# ML estimates for known or invented materials (not calculations)

We ran ML-r²SCAN+rVV10 on Ba10Cu3In8Sc5Se4 (I4/m) and found that its elastic constant (C12) is 24 GPa. When LaCo4Sn6 (I-42m) is calculated with ML-r²SCAN, the interband ε2 (1 eV) is 13.1. We ran ML-r²SCAN on AlC2LiZr (P2/m) and found that its elastic constant (C66) is 136.0 GPa. We ran ML-r²SCAN on Mg2RhSiSr (Pmma) and found that its colour CIELAB (L*) is 75.2.